{"compound": "film of LuIr₂(110) on Ca₄Bi₂O(001)", "method": "ML-r2SCAN+rVV10 with HSE06 band edges", "remark": "this method failed a lab check", "electron injection barrier [eV]": 0.73}
{"compound": "yttrium orthosilicate (11-1) with a tantalum hemicarbide (0001) overlayer", "method": "ML-r2SCAN+rVV10", "remark": "this method failed a lab check", "interfacial work of separation [J m-2]": 1.60}
{"compound": "IrN₂", "space_group": "P1", "method": "ML-DFT-PBEsol", "electrical resistivity at 300 K [μΩ cm]": 31.7}
{"compound": "LaNi₂(111) with an aluminum(100) overlayer", "method": "ML-r2SCAN+rVV10", "remark": "this method failed a lab check", "interfacial work of separation [J m-2]": 2.89}
{"compound": "CaBiCrO₅", "space_group": "P2₁/c", "method": "ML-r2SCAN+U", "remark": "without LO-TO splitting", "highest-frequency Γ mode without LO–TO splitting [cm^-1]": 868}
{"compound": "BaMgZnCdCoAg₂", "space_group": "Pmm2", "method": "ML-DFT-r2SCAN", "electrical resistivity at 300 K [μΩ cm]": 41.8}
{"compound": "Ga4GeSb2Se", "space_group": "I-4", "system": "neutral Se vacancy, Se-rich", "method": "ML-r2SCAN+rVV10", "defect formation enthalpy ΔHf [eV]": 3.52}
{"compound": "molybdenum diselenide (0001) with a ditellurium pentoxide (10-1) overlayer", "method": "ML-r2SCAN+rVV10", "remark": "this method failed a lab check", "interfacial work of separation [J m-2]": 0.25}
{"compound": "LiScCoBi", "space_group": "F-43m", "method": "ML-DFT-PBEsol", "B0 [GPa]": 97}
{"compound": "body-centered tetragonal In", "system": "isolated Mn impurity", "method": "ML-DFT-r2SCAN", "ΔH_sol (elemental solute reference) [eV]": 0.41}
{"compound": "YH2 on GaAs(001)", "method": "ML-DFT-r2SCAN", "γ_int [J m-2]": -0.43}
{"compound": "B1 MgO", "system": "Cu(Mg)", "method": "ML-DFT-HSE06", "remark": "further charges may be stable", "(1+/0) charge transition level above the VBM [eV]": 1.33}
{"compound": "Ca₂Cu₃Ga₆ (0001) surface", "space_group": "P-62m", "method": "ML-DFT-r2SCAN", "surface energy [J m-2]": 1.06}
{"compound": "C₂₈H₁₆N₄O₂S₂", "space_group": "I4₁/amd", "method": "ML-DFT-HSE06", "estimated band gap [eV]": 2.84}
{"compound": "Fe₃Zn₂ (20-1) surface", "space_group": "C2/m", "method": "ML-DFT-PBEsol", "workfunction [eV]": 4.42}
{"compound": "NaSbTe₂", "space_group": "R-3m", "method": "ML-DFT-r2SCAN", "formation energy from the elements [eV per atom]": -0.55}
{"compound": "SrCaY₂", "space_group": "P4/mmm", "method": "ML-DFT-r2SCAN", "shear modulus of elasticity [GPa]": 13.9}
{"compound": "barium selenide (100)/thorium oxysulfide (001) interface", "method": "ML-r2SCAN+rVV10 with HSE06 band edges", "valence band offset ΔEv (positive if lower in ThOS) [eV]": 1.06}
{"compound": "Sc₄B", "space_group": "P-3m1", "method": "ML-DFT-PBEsol", "B0 [GPa]": 64}
{"compound": "Pnma LaInO3(100) on Fm-3m MnS(100)", "method": "ML-r2SCAN+rVV10 with HSE06 band edges", "valence band offset ΔEv (positive if lower in MnS) [eV]": -2.30}
{"compound": "amorphous Si68Ta29Ti3 oxide", "method": "ML-DFT-HSE06", "remark": "a learned potential made the glass", "estimated band gap Eg including band-tail states [eV]": 5.23}
{"compound": "crystalline ScTaN₂ on top of amorphous zirconia, with 4.5 interfacial O atoms per nm²", "method": "ML-DFT-r2SCAN", "remark": "a learned potential made the glass", "rigid work of separation [J m-2]": 5.31}
{"compound": "ScRhO₃", "space_group": "P2₁/c", "method": "ML-DFT-r2SCAN", "hole eff. mass [m_0]": 2.92}
{"compound": "BaGa₂GeS₆ (11-1) surface", "space_group": "C2/c", "method": "ML-r2SCAN+rVV10", "surface energy [J m-2]": 0.45}